Compound, Method, Remark, Work of separation per unit area [J m-2]
P-3m1 SnSe2(0001) on Fm-3m Mg2Sn(111), ML-r2SCAN+rVV10, this method failed a lab check, 0.8